Approximate values from a learned model for materials that may not exist (not calculations)

[ML-HSE06 hybrid DFT] SiFeO3 (R3c, #161), (11-20) face, from the bulk band edges: valence band maximum below the vacuum level = 6.40 eV
[ML-HSE06 hybrid DFT] BaFeScO3F2 (P-62c, #190), (10-12) face, from the bulk band edges: valence band maximum below the vacuum level = 7.03 eV
[ML-HSE06 hybrid DFT] FeRb4Si2O7 (P-1, #2), (10-1) face, from the bulk band edges: valence band maximum below the vacuum level = 3.00 eV
[ML-r²SCAN+rVV10] BeBiNOF8 (P1), (2-11) surface, from the bulk band edges: valence band maximum below the vacuum level = 9.57 eV